Surrogate-model predictions

With surrogate HSE06, we obtain for the F-on-Ge substitution with a single P atom replacing Ge as its nearest neighbour in diamond-cubic Ge in Fd-3m (remark: shallow levels aren't counted) a -1/-2 level, VBM-referenced of 0.72 eV.
With ML-HSE06, we obtain for the Li_Mg-P_Mg complex in rock-salt MgO (remark: shallow levels aren't counted) a ε(+2/0) above the valence band maximum of 3.32 eV.
Calculations on the first-neighbour pair formed by a single F interstitial and the In-on-Zr substitution in Hf0.5Zr0.5O2 in hafnia's polar orthorhombic form, with Hf and Zr in alternate (001) planes with ML-HSE06 (remark: shallow levels aren't counted) yield a 0/-2 level relative to the VBM of 1.51 eV.
With surrogate HSE06, we obtain for the N vacancy beside a Cl atom occupying a N site in wurtzite GaN (remark: shallow levels aren't counted) a +2/+1 level, VBM-referenced of 2.24 eV.
Calculations on Si occupying one Ca site immediately neighbouring one F atom in an interstitial position in fluorite CaF2 with estimated HSE06 (remark: shallow levels aren't counted) yield a transition level above valence band (-1/-3) of 9.01 eV.
Calculations on the 1NN complex of the Hf_Ga substitutional defect with Ge occupying one Ga site in zinc-blende GaSb with ML-HSE06 (remark: shallow levels aren't counted) yield a +2/0 level, VBM-referenced of 0.73 eV.
With estimated HSE06, we obtain for the nearest-neighbour pair of the Se-on-N substitution and Ag substituting for B in BN in F-43m (remark: shallow levels aren't counted) an energy of the +1/0 transition above the valence band top of 1.13 eV.
Calculations on scandium at a silicon site paired with an extra, interstitial nickel atom in 4H-SiC in P63mc with surrogate HSE06 (remark: shallow levels aren't counted) yield a position of the 0/-1 level above the VBM of 1.69 eV.
Calculations on the Fe_Al-Ta_Al pair in wurtzite AlN with ML-predicted HSE06 (remark: shallow levels aren't counted) yield a transition level for +1/0 relative to the VBM of 3.96 eV.
Calculations on a vacancy on the Ga sublattice next to a single Mo atom replacing Ga in monoclinic Ga2O3 with surrogate HSE06 (remark: shallow levels aren't counted) yield a transition level above valence band (0/-1) of 2.72 eV.
Calculations on Sc at a site normally held by Si in the first coordination shell of interstitial Cl in diamond cubic Si in Fd-3m with estimated HSE06 (remark: shallow levels aren't counted) yield a ε(+2/+1) − E_V of 0.05 eV.
With ML-HSE06, we obtain for an extra, interstitial H atom next to a Ni_i interstitial in polar orthorhombic HfO2 (remark: shallow levels aren't counted) a +3/+2 ionization level above the VBM of 2.26 eV.
With estimated HSE06, we obtain for substitutional Y on the Be sublattice paired with a C_i interstitial in wurtzite BeO (remark: shallow levels aren't counted) a location of ε(+5/+3) above the valence band edge of 1.24 eV.
With ML-predicted HSE06, we obtain for Ga substituting for Ge as a nearest neighbour of one As atom in place of a host O atom in rutile GeO2 (remark: shallow levels aren't counted) a transition level for +2/0 relative to the VBM of 1.75 eV.
With ML-estimated HSE06, we obtain for W replacing a Zr atom beside a C_O substitution in monoclinic ZrO2 (remark: shallow levels aren't counted) a (-1/-2) level measured from the valence band maximum of 4.67 eV.
Calculations on the H_i defect immediately neighbouring a single K interstitial in α-quartz SiO2 with surrogate HSE06 (remark: shallow levels aren't counted) yield a +2/0 thermodynamic level (from VBM) of 3.71 eV.
Calculations on vanadium in an interstitial position neighboring a niobium substitutional on hafnium in hafnon (HfSiO₄) with surrogate HSE06 hybrid DFT (remark: shallow levels aren't counted) yield a transition level above valence band (+2/+1) of 3.3 eV.
With ML-HSE06, we obtain for substitutional S on the O site adjacent to Mg at a site normally held by Zn in crystalline InGaZnO4, with Ga and Zn ordered in rows (remark: shallow levels aren't counted) a E(+4/+2) − E_VBM of 0.57 eV.
Calculations on a complex of Ta occupying one Al site and one Cu atom in an interstitial position at nearest-neighbour separation in α-Al2O3 with estimated HSE06 (remark: shallow levels aren't counted) yield a ε(+1/0) above the valence band maximum of 6.58 eV.
Calculations on the N_O-Li_i complex in tetragonal SrTiO3 with ML-HSE06 (remark: shallow levels aren't counted) yield a +4/+3 thermodynamic level (from VBM) of 1.46 eV.
With ML-predicted HSE06, we obtain for a complex of Ca occupying one Si site and Sc occupying one Si site at nearest-neighbour separation in Si2N2O in Cmc21 (remark: shallow levels aren't counted) a transition level above valence band (+1/0) of 0.58 eV.
With estimated HSE06, we obtain for the Ga_Si-Pd_Ge pair in zinc-blende SiGe (an ordered alloy) (remark: shallow levels aren't counted) a thermodynamic 0/-1 level above the valence band of 0.45 eV.
With surrogate HSE06, we obtain for a nearest-neighbor pair of Sn on the Zn site and a C atom occupying a Zn site in wurtzite ZnO (remark: shallow levels aren't counted) a +1/0 thermodynamic level (from VBM) of 2.32 eV.
Calculations on the 1NN complex of W substituting for Mo with the N interstitial in bulk 2H-MoS2 with ML-predicted HSE06 (remark: shallow levels aren't counted) yield a transition level above valence band (0/-1) of 0.96 eV.